Machine-learning estimates, not calculations

{"formula": "LiPd(10-10) grown on In(110)", "xc": "ML-estimated r2SCAN+rVV10", "ideal work of separation [J/m2]": 2.71}
{"formula": "TbZn(110) grown on Ni3Sn4(001)", "xc": "ML-estimated r2SCAN+rVV10", "ideal work of separation [J/m2]": 2.27}
{"formula": "Pt2Ge(10-10) grown on Pt(110)", "xc": "ML-estimated r2SCAN+rVV10", "ideal work of separation [J/m2]": 3.88}
{"formula": "CsBr(110) grown on Ca2SnO4(010)", "xc": "ML-estimated r2SCAN+rVV10", "ideal work of separation [J/m2]": 0.88}
{"formula": "Nb3Te(100) grown on ZrN(100)", "xc": "ML-estimated r2SCAN+rVV10", "ideal work of separation [J/m2]": 2.68}
{"formula": "F-43m AlSb(111)A on F-43m CdSe(111)A", "xc": "ML-estimated r2SCAN+rVV10", "ideal work of separation [J/m2]": 0.99}
{"formula": "SrTl(100) grown on CdSnAs2(100)", "xc": "ML-estimated r2SCAN+rVV10", "remark": "this method failed a lab check: work of separation", "ideal work of separation [J/m2]": 1.39}
{"formula": "ScSi(010) grown on CuAu3(110)", "xc": "ML-estimated r2SCAN+rVV10", "ideal work of separation [J/m2]": 3.11}
{"formula": "PtCoO2(11-20) grown on CoGa(110)", "xc": "ML-estimated r2SCAN+rVV10", "ideal work of separation [J/m2]": 2.54}
{"formula": "Rh(100) grown on CrO2(110)", "xc": "ML-estimated r2SCAN+rVV10", "ideal work of separation [J/m2]": 2.31}
{"formula": "TaTe4(110) grown on Rh(110)", "xc": "ML-estimated r2SCAN+rVV10", "ideal work of separation [J/m2]": 2.47}
{"formula": "CuAl2(101) grown on CsO(010)", "xc": "ML-estimated r2SCAN+rVV10", "remark": "this method failed a lab check: work of separation", "ideal work of separation [J/m2]": 0.79}
{"formula": "Mo2N(001) grown on CaTi2O4(001)", "xc": "ML-estimated r2SCAN+rVV10", "ideal work of separation [J/m2]": 2.36}
{"formula": "Pm-3m ErMg(111) on P63/mmc Sm(0001)", "xc": "ML-estimated r2SCAN+rVV10", "ideal work of separation [J/m2]": 2.04}
{"formula": "MnSb(10-10) grown on CuTe(001)", "xc": "ML-estimated r2SCAN+rVV10", "ideal work of separation [J/m2]": 0.35}
{"formula": "Zr2Ni(110) grown on Cd(0001)", "xc": "ML-estimated r2SCAN+rVV10", "ideal work of separation [J/m2]": 2.44}
{"formula": "MgB2(10-11) grown on SrNiF6(11-20)", "xc": "ML-estimated r2SCAN+rVV10", "remark": "this method failed a lab check: work of separation", "ideal work of separation [J/m2]": 5.19}
{"formula": "Ta-terminated ε-TaN-structured TaN(0001) with a Pt(111) overlayer", "xc": "ML-estimated r2SCAN+rVV10", "remark": "this method has passed no lab check, and failed one on pairs that react", "ideal work of separation [J/m2]": 6.45}
{"formula": "Cmcm NiB(010) on I4/mmm WSi2(001)", "xc": "ML-estimated r2SCAN+rVV10", "ideal work of separation [J/m2]": 2.92}
{"formula": "R-3m HgIn(01-12) on Ibam Ba2ZnBi2(010)", "xc": "ML-estimated r2SCAN+rVV10", "remark": "this method failed a lab check: work of separation", "ideal work of separation [J/m2]": 0.92}
{"formula": "Ba2ZnSb2(010) grown on Ba3SiO5(001)", "xc": "ML-estimated r2SCAN+rVV10", "ideal work of separation [J/m2]": 0.87}
{"formula": "Nb(110) grown on PdSb2(110)", "xc": "ML-estimated r2SCAN+rVV10", "ideal work of separation [J/m2]": 3.22}
{"formula": "TiB2(10-11) grown on rhombohedral CuAlO2(01-12)", "xc": "ML-estimated r2SCAN+rVV10", "remark": "this method failed a lab check: work of separation", "ideal work of separation [J/m2]": 1.36}
{"formula": "ZrH2(101) grown on Sr2Sn(001)", "xc": "ML-estimated r2SCAN+rVV10", "remark": "this method failed a lab check: work of separation", "ideal work of separation [J/m2]": 1.04}
{"formula": "Bi2Se3(0001) grown on KDyS2(0001)", "xc": "ML-estimated r2SCAN+rVV10", "ideal work of separation [J/m2]": 0.29}
{"formula": "YbIn(110) grown on Nb2C(201)", "xc": "ML-estimated r2SCAN+rVV10", "ideal work of separation [J/m2]": 2.86}
{"formula": "WB(112) grown on Ag(110)", "xc": "ML-estimated r2SCAN+rVV10", "ideal work of separation [J/m2]": 2.3}
{"formula": "In(110) grown on BaNiO3(10-10)", "xc": "ML-estimated r2SCAN+rVV10", "remark": "this method failed a lab check: work of separation", "ideal work of separation [J/m2]": 0.85}
{"formula": "NbSe2(0001) grown on Lu2Si2O7(110)", "xc": "ML-estimated r2SCAN+rVV10", "remark": "this method failed a lab check: work of separation", "ideal work of separation [J/m2]": 0.35}
{"formula": "La(001) on Re-ended ReB2(0001) (rhenium diboride structure)", "xc": "ML-estimated r2SCAN+rVV10", "remark": "this method has passed no lab check, and failed one on pairs that react", "ideal work of separation [J/m2]": 2.94}
{"formula": "NbAs(103) grown on Th3N4(0001)", "xc": "ML-estimated r2SCAN+rVV10", "remark": "this method failed a lab check: work of separation", "ideal work of separation [J/m2]": 1.36}
{"formula": "Ba2PbO4(112) grown on ScAlN2(100) [wurtzite (11-20)]", "xc": "ML-estimated r2SCAN+rVV10", "ideal work of separation [J/m2]": 2.02}